Learned estimates of DFT results for known or invented materials (not simulated directly)

With ML-r2SCAN+rVV10 with HSE06 band edges, we obtain for the La(001)/Hf-terminated SrHfO$_3$(010) interface an n-SBH of 0.90 eV.